These calculated values have been blurred a little, so none is exact.

Approximate r2SCAN+rVV10 puts the ideal work of separation (W_sep) for Fm-3m NbN(100) on P6/mmm ThNi2(10-10) at about 3.42 J m-2.
With the approximate r2SCAN+rVV10 functional, the separation work for Sr(111) on Al-ended V2AlC(0001) (211 MAX structure) works out to 1.27 J m-2.
For a system consisting of Be(0001) bonded to KBr(110) (remark: this method failed a lab check: a work of adhesion's change between two substrates), the approximate r2SCAN+rVV10 separation work is about 0.01 J m-2.
In approximate r2SCAN+rVV10, the ideal work of separation (W_sep) associated with hexagonal C(0001) deposited on CuS2(100) is about 0.22 J m-2.
The approximate r2SCAN+rVV10 data give the ideal work of separation (W_sep) for Cmcm NiB(010) on Fm-3m Ag(100) as about 3.06 J m-2.
For RuAl(110) bonded to MoB(110), the separation work at the approximate r2SCAN+rVV10 level of theory is about 3.91 J m-2.
Approximate r2SCAN+rVV10 puts the ideal work of separation (W_sep) for P4/mmm NbRu(111) on P4/nmm TmOI(001) (remark: this method failed a lab check: work of separation) at 0.82 J m-2.
The approximate r2SCAN+rVV10 number for the ideal work of separation (W_sep) of Nb3Au(100) deposited on NbAs(001) is about 3.89 J m-2.
We consider hexagonal MoTe2(0001) deposited on CsGeI3(11-20), for which the approximate r2SCAN+rVV10 ideal work of separation (W_sep) is 0.07 J m-2.
Applied to CoGe2(201) deposited on Ba3As2O8(01-12) (remark: this method failed a lab check: work of separation), approximate r2SCAN+rVV10 gives the ideal work of separation (W_sep) as 0.81 J m-2.
For a system consisting of R-3m NaTmS2(10-14) on P-3m1 BaMg2Sb2(0001), the approximate r2SCAN+rVV10 ideal work of separation (W_sep) is about 1.2 J m-2.
